| crystal | space group | functional | cohesive energy Ec [eV per atom] |
|---|---|---|---|
| LaAu5Zr2 | Cm | ML-r2SCAN | 4.8 |
| Y₅C₃N | Cm, monoclinic | ML-r2SCAN | 6.1 |
| BaHfGe₃O₉ | P6̄c2, hexagonal | ML-r2SCAN | 5.8 |
| Rh₄CdAs₃ | Cmcm, orthorhombic | ML-r2SCAN | 4.4 |
| Ba₂CuAl₇ | P4̄m2, tetragonal | ML-r2SCAN | 3.5 |
| Na₃Hg₂UO₆ | C2/m, monoclinic | ML-r2SCAN | 4.0 |
| Mg₄GaPTe₄ | I4̄, tetragonal | ML-r2SCAN+rVV10 | 3.2 |
| Y₄IrPt₂Rh | Pmmm, orthorhombic | ML-r2SCAN | 6.1 |